Rough figures, taken from calculations and perturbed at random.

Q: What is the approximate r2SCAN+rVV10 with HSE06 band edges VBO (NbBO4 − GeTe) for NbBO4(110) on top of cubic GeTe(100)? A: -4.3 eV.
Result for the C_{Si}–V_{O} complex in low quartz (silicon(IV) oxide) (remark: C_Si–v_O(+2) may not be converged), approximate HSE06 hybrid DFT level, metastable (+/2+) defect level below the bottom of the conduction band: 3.17 eV.
With approximate r2SCAN+rVV10 with HSE06 band edges, the VBO (MoTe2 − Mo0.75W0.25S2) for a Mo0.75W0.25S2/MoTe2 heterobilayer (remark: this method failed a lab check: barrier for holes) is about 0.97 eV.
With the approximate r2SCAN with HSE06 band edges functional, the hole Schottky barrier for Pt5Ga3 in contact with CdZnTe2(110) (remark: this method failed its lab check) works out to about 0.36 eV.
Here the binding energy for S_{C}^+ + vanadium_{Si}^- -> (S_{C}–vanadium_{Si})^0 (positive = bound) for S on C's site next to vanadium (V, which isn't a vacancy) on Si's site in 4H-SiC (P63mc) is given by approximate r2SCAN meta-GGA as about 1.38 eV.
The binding energy for neutral defects (positive = bound) that approximate HSE06 hybrid DFT assigns to La on Al's site next to Y on Al's site in alpha-Al2O3 (R-3c) is about -0.60 eV.
The approximate HSE06 hybrid DFT result for the highest saddle-point energy for solute jumps of vacancy-assisted diffusion of substitutional O on N sites in zinc-blende boron nitride (+2 charge state) (remark: The guest and the vacancy have formal charges of one sign, so they may repel, and be kept together only by the definition) is about 5.25 eV.
Note that the approximate HSE06 hybrid DFT binding energy for EF at midgap (positive = bound) for C on As's site next to Se on As's site in zinc-blende GaAs (F-43m) is about 0.5 eV.
For the Hf_{Al}–Y_{Al} complex in sapphire (aluminum(III) oxide), we find the approximate r2SCAN meta-GGA (-/0) defect level above the top of the valence band to be about 6.3 eV.
At the approximate r2SCAN meta-GGA level, the binding energy for C_{O}^0 + F_{i}^- -> (C_{O}–F_{i})^- (positive = bound) for the C_{O}–F_{i} complex in alpha-quartz silicon(IV) oxide (P3_221) (remark: C_O–F_i can rearrange into a lower defect; F_i can rearrange into a lower defect) is about 0.4 eV.
In the approximate HSE06 hybrid DFT description of the C_{Al}–Ge_{Al} complex in alpha-aluminum(III) oxide (remark: C_Al–Ge_Al(-4) can rearrange into a lower defect; C_Al–Ge_Al(-4) has rearranged away from the named sites; the host may rearrange around C_Al–Ge_Al(-4); C_Al–Ge_Al(-4) may not be converged), the metastable (5-/4-) defect level below the bottom of the conduction band is 0.30 eV.
As for the Y_{Hf}–H_{i} complex in hafnium(IV) oxide (HfO2) (Pca2_1), the (0/+) defect level above the top of the valence band with approximate r2SCAN meta-GGA comes out at 0.09 eV.
According to approximate r2SCAN meta-GGA, the minimum energy found with respect to the nearest pair for charge +2 and defect–defect distance 3.75 Å for the Ge_{Zr}–V_{O} complex in monoclinic zirconium(IV) oxide equals about 0.69 eV.
